Estimates for ideal, clean interfaces

When the TaN(10-11) (P-62m)/Ta2Si(211) interface is calculated with ML-predicted r²SCAN+rVV10, the work of separation per unit area is 4.1 J/m².
We ran ML-predicted r²SCAN+rVV10 on Fm-3m ScB12(110) on Ama2 Sr2SnS4(100) (remark: this method failed a lab check: work of separation) and found that its work of separation per unit area is 1.19 J/m².
We ran ML-predicted r²SCAN+rVV10 on the Ti2O(0001)/LaRh2(100) interface and found that its work of separation per unit area is 4.32 J/m².
We ran ML-predicted r²SCAN+rVV10 on Cmcm TiSi2(010) on P213 PdGa(110) and found that its work of separation per unit area is 2.94 J/m².
We ran ML-predicted r²SCAN+rVV10 on the LaGa2(0001)/AlO2H(100) interface (remark: this method failed a lab check: work of separation) and found that its work of separation per unit area is 0.81 J/m².
We ran ML-predicted r²SCAN+rVV10 on AgMg(110) on KTaO3(110) (cubic perovskite structure) (remark: this method failed a lab check: a work of adhesion's change between two substrates) and found that its interface separation energy is 1.1 J/m².
We ran ML-predicted r²SCAN+rVV10 on the Sr3SiO5(101)/Ge4As2Te7(0001) interface and found that its work of separation per unit area is 0.63 J/m².
When I4/mmm Pa(110) on C2/m CuNbO3(021) is calculated with ML-predicted r²SCAN+rVV10 (remark: this method failed a lab check: work of separation), the work of separation per unit area is 3.48 J/m².
When the InGaSb2(112) [zincblende (110)]/PbSe(100) interface is calculated with ML-predicted r²SCAN+rVV10, the work of separation per unit area is 0.38 J/m².
When the CoSn(0001)/CoGa3(100) interface is calculated with ML-predicted r²SCAN+rVV10, the work of separation per unit area is 2.97 J/m².
We ran ML-predicted r²SCAN+rVV10 on Pm-3m TlCl(100) on P42/mnm MnF2(110) and found that its work of separation per unit area is 0.25 J/m².
We ran ML-predicted r²SCAN+rVV10 on P-3m1 PtSe2(0001) on P-4m2 InGaP2(100) [zincblende (110)] (remark: this method failed a lab check: work of separation) and found that its work of separation per unit area is 0.33 J/m².